Estimates from a network trained on simulations for known or invented materials (not simulated directly):

With ML-r²SCAN, we obtain for monoclinic Mg4AuAs (space group C2/m) a luminous transmittance of a 10 nm thick film of 31 %.